Machine-learning estimates, not calculations

{"formula": "hexagonal Sc5Si3(10-10)/rhombohedral CuRhO2(01-12) interface", "xc": "estimated r²SCAN+rVV10", "remark": "this method failed a lab check: work of separation", "work of separation (WoS) [J/m^2]": 3.55}
{"formula": "hexagonal YGa2(10-11)/orthorhombic CrB(111) interface", "xc": "estimated r²SCAN+rVV10", "work of separation (WoS) [J/m^2]": 2.77}
{"formula": "hexagonal LaGa2(10-12)/cubic ScSe(100) interface", "xc": "estimated r²SCAN+rVV10", "work of separation (WoS) [J/m^2]": 1.09}
{"formula": "cubic YSe(100)/orthorhombic V3B4(110) interface", "xc": "estimated r²SCAN+rVV10", "work of separation (WoS) [J/m^2]": 2.24}
{"formula": "β-WP2(010)/cubic PbS(100) interface", "xc": "estimated r²SCAN+rVV10", "remark": "this method failed a lab check: work of separation", "work of separation (WoS) [J/m^2]": 0.51}
{"formula": "I4/mmm TiGa3(112) on Pm-3m HoTl(110)", "xc": "estimated r²SCAN+rVV10", "work of separation (WoS) [J/m^2]": 2.15}
{"formula": "P-421c Pd4S(100) on P63mc AlN(11-20)", "xc": "estimated r²SCAN+rVV10", "remark": "this method failed a lab check: work of separation", "work of separation (WoS) [J/m^2]": 2.63}
{"formula": "Pm-3m YMg(110) on Pa-3 PdSb2(110)", "xc": "estimated r²SCAN+rVV10", "work of separation (WoS) [J/m^2]": 2.7}
{"formula": "cubic AuZn(100)/cubic Laves phase PrPt2(110) interface", "xc": "estimated r²SCAN+rVV10", "work of separation (WoS) [J/m^2]": 2.88}
{"formula": "C2/m TaTe2(20-1) on Fm-3m Co(110)", "xc": "estimated r²SCAN+rVV10", "work of separation (WoS) [J/m^2]": 1.56}
{"formula": "P-3m1 TiTe2(0001) on C2/m AlNbO4(20-1)", "xc": "estimated r²SCAN+rVV10", "remark": "this method failed a lab check: work of separation", "work of separation (WoS) [J/m^2]": 0.22}
{"formula": "Ru(0001) coating on WSi2(001)", "xc": "estimated r²SCAN+rVV10", "remark": "this method has passed no lab check, and failed one on pairs that react", "interfacial cleavage energy [J/m^2]": 4.63}
{"formula": "post-perovskite CaPtO3(011)/cubic CuBr(100) interface", "xc": "estimated r²SCAN+rVV10", "work of separation (WoS) [J/m^2]": 0.95}
{"formula": "Y(0001) coating on polar orthorhombic hafnia-type ZrO2(100)", "xc": "estimated r²SCAN+rVV10", "remark": "this method failed a lab check: a work of adhesion's change between two substrates", "interfacial cleavage energy [J/m^2]": 2.48}
{"formula": "tetragonal CuAl2(211)/trigonal Sb2Te(0001) interface", "xc": "estimated r²SCAN+rVV10", "work of separation (WoS) [J/m^2]": 0.89}
{"formula": "monoclinic TaAs2(20-1)/β-Mn-type Mo3Al2C(100) interface", "xc": "estimated r²SCAN+rVV10", "work of separation (WoS) [J/m^2]": 2.87}
{"formula": "hexagonal Be(0001)/orthorhombic Pd3S(001) interface", "xc": "estimated r²SCAN+rVV10", "work of separation (WoS) [J/m^2]": 2.62}
{"formula": "tetragonal CuAu(101)/rhombohedral RbHoSe2(0001) interface", "xc": "estimated r²SCAN+rVV10", "remark": "this method failed a lab check: work of separation", "work of separation (WoS) [J/m^2]": 0.34}
{"formula": "Fd-3m Bi2Ru2O7(100) on Pbca ZnAs(100)", "xc": "estimated r²SCAN+rVV10", "remark": "this method failed a lab check: work of separation", "work of separation (WoS) [J/m^2]": 1}
{"formula": "C2/c Cu6Sn5(001) on Pm-3m VRh3(100)", "xc": "estimated r²SCAN+rVV10", "work of separation (WoS) [J/m^2]": 3.65}
{"formula": "Fm-3m Rh(100) on Pnma PtSi(011)", "xc": "estimated r²SCAN+rVV10", "work of separation (WoS) [J/m^2]": 4.2}
{"formula": "fcc Cu(100)/L12 Ni3Si(111) interface", "xc": "estimated r²SCAN+rVV10", "work of separation (WoS) [J/m^2]": 3.66}
{"formula": "Pbam Ru5Si3(010) on R-3m Ba2NF(10-14)", "xc": "estimated r²SCAN+rVV10", "remark": "this method failed a lab check: work of separation", "work of separation (WoS) [J/m^2]": 2.21}
{"formula": "tetragonal ZrS(001)/rhombohedral BaTiF6(10-10) interface", "xc": "estimated r²SCAN+rVV10", "remark": "this method failed a lab check: work of separation", "work of separation (WoS) [J/m^2]": 0.55}
{"formula": "tetragonal Ti3Ge(101)/orthorhombic Zr3AlN(001) interface", "xc": "estimated r²SCAN+rVV10", "work of separation (WoS) [J/m^2]": 3.58}
{"formula": "trigonal Co2AlSi2(01-11)/cubic SrTl(110) interface", "xc": "estimated r²SCAN+rVV10", "work of separation (WoS) [J/m^2]": 1.88}
{"formula": "β′-NbRu(101)/orthorhombic GeS(100) interface", "xc": "estimated r²SCAN+rVV10", "remark": "this method failed a lab check: work of separation", "work of separation (WoS) [J/m^2]": 2.1}
{"formula": "tetragonal PdHg(111)/CaCu5-type ThIr5(10-10) interface", "xc": "estimated r²SCAN+rVV10", "work of separation (WoS) [J/m^2]": 3}
{"formula": "tetragonal YSi2(103)/hexagonal Mo2GaC(0001) interface", "xc": "estimated r²SCAN+rVV10", "work of separation (WoS) [J/m^2]": 3.99}
{"formula": "Pm-3n Mo3Ge(111) on R-3m Bi2Se3(0001)", "xc": "estimated r²SCAN+rVV10", "remark": "this method failed a lab check: work of separation", "work of separation (WoS) [J/m^2]": 2.34}
{"formula": "cubic SrHg(100)/PbFCl-type BaHCl(001) interface", "xc": "estimated r²SCAN+rVV10", "remark": "this method failed a lab check: work of separation", "work of separation (WoS) [J/m^2]": 0.3}
{"formula": "perovskite YScO3(001)/monoclinic Pb2O3(100) interface", "xc": "estimated r²SCAN+rVV10", "work of separation (WoS) [J/m^2]": 1.24}